Formula & Symmetry & Method & Estimated electronic band gap [eV] \\
\hline
TlYGeSe3 & P-1 & ML-HSE06 hybrid DFT & 1.42 \\
monoclinic Ac$_{2}$La$_{2}$N$_{2}$Se$_{2}$Te & Cm, no. 8 & ML-G0W0 with spin-orbit coupling & 2.30 \\
trigonal B$_{6}$InNb$_{5}$PS$_{2}$ & P3m1, no. 156 & ML-HSE06 hybrid DFT & 0.00 \\
trigonal Ca$_{3}$Nb$_{6}$O$_{11}$ & P-3m1, no. 164 & ML-DD-r2SCANH with spin-orbit coupling & 1.51 \\
triclinic BaC$_{2}$Fe & P-1, no. 2 & ML-HSE06 hybrid DFT & 0.33 \\
orthorhombic Ga$_{3}$Mg$_{2}$P$_{17}$Si$_{3}$ & Pnma, no. 62 & ML-HSE06 hybrid DFT & 1.61 \\
orthorhombic AlNOZn & Pmn2$_{1}$, no. 31 & ML-G0W0 with spin-orbit coupling & 4.27 \\
Ga12H10Na2N4O10 & P21/m & ML-HSE06 hybrid DFT & 4.21 \\
tetragonal Br$_{4}$I$_{2}$Rb$_{2}$S & I4/m, no. 87 & ML-HSE06 hybrid DFT & 1.79 \\
rhombohedral phosphorus sesquisulfide & R3m, no. 160 & ML-HSE06 hybrid DFT & 3.24 \\
monoclinic Mn$_{4}$O$_{28}$Rb$_{4}$RhTa$_{7}$ & Cm, no. 8 & ML-G0W0 with spin-orbit coupling & 2.18 \\
monoclinic BiK$_{2}$S$_{4}$Y & P2/m, no. 10 & ML-HSE06 hybrid DFT & 2.80 \\
rhombohedral Br$_{6}$IrLi$_{2}$Tl & R-3, no. 148 & ML-HSE06 hybrid DFT & 2.96 \\
monoclinic Ca$_{12}$Hf$_{5}$O$_{24}$Si & P2/m, no. 10 & ML-HSE06 hybrid DFT & 5.07 \\
orthorhombic Se$_{3}$Sn$_{2}$Sr & Pnma, no. 62 & ML-HSE06+D3 & 1.16 \\
Ac3NbAs3O11 & P21/m & ML-DD-r2SCANH with spin-orbit coupling & 2.97 \\